Estimates for ideal, clean interfaces

According to ML-estimated r²SCAN+rVV10, orthorhombic CuTe(001) on a NaCl-type KI(110) substrate (remark: this method failed a lab check: work of separation) has a work of separation of 0.17 J/m².
At the ML-estimated r²SCAN+rVV10 level, P-3m1 Pr2O2S(01-11) on Immm LiC(101) shows a work of separation of 0.93 J/m².
At the ML-estimated r²SCAN+rVV10 level, P63/mmc MoS2(0001) on P63/mmc Na3Sb(0001) shows a work of separation of 0.48 J/m².
At the ML-estimated r²SCAN+rVV10 level, Fd-3m NdPt2(111) on Pnma Co2Si(001) shows a work of separation of 3.54 J/m².
At the ML-estimated r²SCAN+rVV10 level, Pm-3m Sr3SnO(110) on Fm-3m Au(111) shows a work of separation of 1.4 J/m².
According to ML-estimated r²SCAN+rVV10, orthorhombic CsCuO(110) on a rhombohedral ZnTiO3(0001) substrate has a work of separation of 0.48 J/m².
At the ML-estimated r²SCAN+rVV10 level, P63/mmc Zr2N2S(0001) on P-3m1 Ag2BaS2(0001) shows a work of separation of 0.81 J/m².
At the ML-estimated r²SCAN+rVV10 level, face-centered cubic Al(110) on an orthorhombic VB(010) substrate shows a work of separation of 4.03 J/m².
At the ML-estimated r²SCAN+rVV10 level, CuPd(110) on CuAl2-structured Mo2B(101) (remark: this method has passed no lab check, and failed one on pairs that react) shows a work of separation of 4.07 J/m².
At the ML-estimated r²SCAN+rVV10 level, Fd-3m YNi2(111) on Fd-3m C(111) (remark: this method failed a lab check: work of separation) shows a work of separation of 4.74 J/m².
According to ML-estimated r²SCAN+rVV10, rhombohedral Ga2O3(01-12) on a monoclinic BiVO4(010) substrate has a work of separation of 1.81 J/m².
At the ML-estimated r²SCAN+rVV10 level, orthorhombic YGe(111) on a TiSi2(001) (Cmcm) substrate shows a work of separation of 2 J/m².